# Predictions of a model fitted to DFT for real and hypothetical materials

crystal, symmetry, system, theory, remark, result
Sc4As3S, R-3m, (10-11) surface, ML-r²SCAN, -, work function 3.54 eV
"Ge(100) (Fd-3m)/SnO2(110) (P42/mnm) interface, coincidence cell 2", -, -, ML-r2SCAN+rVV10, this method failed a lab check, W_sep 1.56 J m⁻²
YBO3(100) (Cmcm) contacted by PtGe2(101) (Pnnm), -, -, ML-r2SCAN+rVV10 with HSE06 band edges, this method failed a lab check, n-type Schottky barrier height 3.39 eV
nickel ruthenium silicide (NiRuSi), #62, -, ML-r²SCAN, -, E_form -0.49 eV/atom
strontium lead bromide (Sr5PbBr12), #12, (10-1) slab, ML-r2SCAN+rVV10, -, surface energy γ 0.25 J m⁻²
ordered Ge0.5Sn0.5S2, #82, antisite S on the Ge sublattice, ML-HSE06, further charges may be stable, acceptor ionization energy (−/0) 2.17 eV
amorphous Ge13Te61Se26, -, -, ML-r2SCAN with HSE06's shift, a learned potential made the glass; this method failed a lab check, estimated optical gap E_opt from Tauc extrapolation 0.75 eV
NdTa8BO23, #2, (011) slab, an ML model of the study of adsorption in HSE06+D4 (starting from r2SCAN's structures), -, ΔE_ads(CO) at the HSE06-D4 level -0.65 eV
sodium iridium fluoride (NaIrF5), #15, -, ML-HSE06, -, ε_∞ 2.28
rubidium palladium hydride (RbPdH2), #5, -, ML-r2SCAN+rVV10, -, hole effective mass 1.35 m₀
amorphous Co61P17Si12Ta10, -, -, ML-r²SCAN, a learned potential made the glass, dens. 9.03 g/cm^3
cesium lithium copper telluride (Cs3Li2CuTe3), #2, -, ML-r2SCAN+rVV10, -, E_form -1.06 eV/atom